ML-r2SCAN predicts that H in Al at 650 K has a free energy of grain boundary segregation of -0.19 eV. ML-r2SCAN gives N dissolved in Al at 500 K a free energy of grain boundary segregation of -0.37 eV. ML-r2SCAN gives Sn in hcp Co at 600 K a free energy of grain boundary segregation of -0.56 eV. ML-r2SCAN predicts that Mn dissolved in Mo at 400 K has a free energy of grain boundary segregation of -0.44 eV. ML-r2SCAN predicts that Br dissolved in Cu at 550 K has a free energy of grain boundary segregation of -1.14 eV. ML-r2SCAN predicts that H dissolved in Pt at 850 K has a free energy of grain boundary segregation of -0.11 eV. ML-r2SCAN gives K dissolved in Rh at 700 K a free energy of grain boundary segregation of -1.71 eV. ML-r2SCAN gives H dissolved in Cu at 500 K a free energy of grain boundary segregation of -0.22 eV. ML-r2SCAN predicts that Sc dissolved in Ni at 550 K has a free energy of grain boundary segregation of -0.95 eV. ML-r2SCAN gives O in Ti at 750 K a free energy of grain boundary segregation of -0.07 eV. ML-r2SCAN predicts that S dissolved in Ta at 550 K has a free energy of grain boundary segregation of -2.33 eV. ML-r2SCAN gives Ir dissolved in Al at 750 K a free energy of grain boundary segregation of -0.62 eV.